Machine-learning estimates, not calculations

With estimated HSE06, we obtain for the complex formed by a carbon-on-silicon antisite defect and a manganese-for-silicon substitution ($\mathrm{C_{Si}}$–$\mathrm{Mn_{Si}}$) in 4H-silicon carbide a binding energy E$_b$ (positive means attraction) for neutral defects of 0.33 eV.

Calculations on the complex formed by a gallium-for-aluminum substitution and a tantalum-for-aluminum substitution ($\mathrm{Ga_{Al}}$–$\mathrm{Ta_{Al}}$) in α-alumina with ML-HSE06 yield a binding energy E$_b$ (positive means attraction) for ($\mathrm{Ga_{Al}}$-$\mathrm{Ta_{Al}}$)$^{0}$ from $\mathrm{Ga_{Al}}^{0}$ + $\mathrm{Ta_{Al}}^{0}$ of 0.23 eV.

Calculations on the complex formed by a chlorine interstitial defect and a fluorine interstitial defect ($\mathrm{Cl_{i}}$–$\mathrm{F_{i}}$) in β-gallium oxide with ML-estimated HSE06 (remark: shallow levels aren't counted) yield a (+2/+1) level's depth below the conduction band minimum of 3.88 eV.

With surrogate HSE06, we obtain for the complex formed by a chlorine interstitial defect and a chromium interstitial defect ($\mathrm{Cl_{i}}$–$\mathrm{Cr_{i}}$) in cubic ZnTe (zinc telluride) (space group #216) (remark: shallow levels aren't counted) a (0/-1) level relative to the valence band maximum of 1.26 eV.

Calculations on the complex formed by an oxygen vacancy defect and a manganese interstitial defect ($\mathrm{Vac_{O}}$–$\mathrm{Mn_{i}}$) in cubic MgO (magnesium oxide) (space group #225) with ML-predicted HSE06 (remark: shallow levels aren't counted) yield a (+3/+2) level relative to the valence band maximum of 2.25 eV.

With surrogate HSE06, we obtain for the complex formed by an arsenic-for-hafnium substitution and a vanadium interstitial defect in ferroelectric orthorhombic hafnium oxide (remark: shallow levels aren't counted) a (-3/-4) level relative to the valence band maximum of 5.39 eV.

Calculations on interstitial carbon diffusion in rutile tin dioxide (space group #136) (net charge 0) with ML-estimated r2SCAN yield a migration barrier of 1.68 eV.

With ML-estimated HSE06, we obtain for the complex formed by a tantalum-for-gallium substitution and a nitrogen interstitial defect ($\mathrm{Ta_{Ga}}$–$\mathrm{N_{i}}$) in zincblende gallium arsenide (remark: shallow levels aren't counted) a (0/-1) level relative to the valence band maximum of 1.21 eV.

With surrogate r2SCAN, we obtain for vacancy-assisted diffusion of substitutional carbon on boron sites in zincblende boron arsenide (space group #216) (doubly positive) a migration barrier of 3.85 eV.

Calculations on the complex formed by a sodium-for-indium substitution and a phosphorus-for-zinc substitution ($\mathrm{Na_{In}}$–$\mathrm{P_{Zn}}$) in monoclinic InGaZnO$_4$ (IGZO) (space group #10) (modeled as an ordered alloy) with estimated HSE06 (remark: shallow levels aren't counted) yield a (+1/-1) level's depth below the conduction band minimum of 0.09 eV.

Calculations on As migration by the vacancy mechanism in ZrSiO4 (space group I41/amd) (zircon-type, on O's site, paired with a vacancy of O, charge +1) with ML-predicted r2SCAN yield a migration barrier of 2.7 eV.

With estimated r2SCAN, we obtain for Ru migration by the interstitial mechanism in Si2N2O (space group Cmc21) (orthorhombic, charge +1) a migration barrier of 0.64 eV.

Calculations on the complex formed by a sulfur-for-arsenic substitution and a chlorine interstitial defect ($\mathrm{S_{As}}$–$\mathrm{Cl_{i}}$) in CuAu-I ordered In$_{0.5}$Ga$_{0.5}$As (modeled as an ordered alloy) with ML-HSE06 yield a binding energy E$_b$ (positive means attraction) for neutral defects of 0.94 eV.

With ML-estimated r2SCAN, we obtain for interstitial antimony diffusion in rhombohedral lanthanum aluminate (space group #167) (triply positive) a migration barrier of 1.67 eV.

Calculations on C on Si's site next to Si on Hf's site in HfSiO4 (space group I41/amd) with ML-HSE06 (remark: shallow levels aren't counted) yield a (+1/0) level relative to the valence band maximum of 1.31 eV.

With ML-HSE06, we obtain for In on Ga's site next to interstitial Cl in zinc-blende GaP (space group F-43m) a binding energy E$_b$ (positive means attraction) for neutral defects of 0.13 eV.